Surrogate-model predictions

1. Sc2O3, +2 state of interstitial Ag, bixbyite: ML-r2SCAN migration barrier 1.53 eV